* La/Zr-doped HfO2 glass (12 cation % La and 7 cation % Zr): ML-r²SCAN+rVV10 (remark: a learned potential made the glass) density ρ 8.79 g/cm^3
* Hf23.2Al14.2Si3.3O29.7N29.7 glass: ML-r²SCAN+rVV10 (remark: a learned potential made the glass) elastic modulus 169 GPa
* In0.9375Ga0.0625As/In0.1875Al0.8125Sb on GaSb(001): ML-HSE06+SOC (remark: this method failed a lab check) ΔEc (second layer relative to the first layer) 1.40 eV
* monoclinic holmium scandium hydride (HoSc4H12) [C2/m]: ML-r2SCAN shear modulus of elasticity 65 GPa